The numbers that follow are not calculations or measurements: all are machine-learned estimates of what the specified method would give. Some random noise has been added.

Checked the surrogate HSE06 pair dissociation energy (energy needed to split the neutral pair into isolated neutral defects) for a complex of the W_i defect and the Ta_Ge substitutional defect at nearest-neighbour separation in germanium and got 2.1 eV.
Estimated pairwise binding energy for the Pt_Si substitutional defect in the first coordination shell of a single W atom replacing Ge in SiGe (F-43m) (remark: all defects neutral) (surrogate HSE06): 1.30 eV.
In surrogate HSE06, the capture energy (drop in energy on adding one neutral interstitial to the neutral cluster) associated with the Pt_i defect trapped by a vacant site bordered by two Sn in substitutional positions in germanium is about 3.2 eV.
What does surrogate HSE06 give for the sequential binding energy (energy with which the preformed neutral cluster holds one further neutral interstitial) of one Nb atom in an interstitial position added to a dopant-vacancy complex of composition Si2V in germanium? about 3.7 eV.
The surrogate HSE06 number for the complex binding energy (sum of the two neutral formation energies minus that of the neutral pair) of substitutional Li on the Ge site and one vanadium atom in place of a host Ge atom on neighbouring sites in SiGe, ordered as zinc blende (the real alloy is random) is 1.4 eV.
Applied to the complex formed when a single Zr interstitial joins a vacancy decorated with two Sn on adjacent substitutional sites in germanium (remark: all defects neutral), surrogate HSE06 gives the interstitial trapping energy as about 2.2 eV.
At the surrogate HSE06 level, the trap binding energy (last interstitial only, all species neutral, positive if trapped) for an interstitial Au atom added to the PV complex in Si is 5.6 eV.
What does surrogate HSE06 give for the trapping energy (energy released when the neutral cluster binds one more neutral interstitial) of germanium containing a single C interstitial attached to the Zn4V complex? 2.74 eV.
Estimated pair binding energy (neutral charge states, negative if unbound) for SiGe, ordered as zinc blende (the real alloy is random) containing Mg on the Si sublattice and H occupying one Si site as nearest neighbours (surrogate HSE06): 1.36 eV.
For the H interstitial in the first coordination shell of an extra Ti atom between lattice sites in silicon, the defect binding energy (pair and separate parts all uncharged, positive means bound) expected from surrogate HSE06 is 1.3 eV.
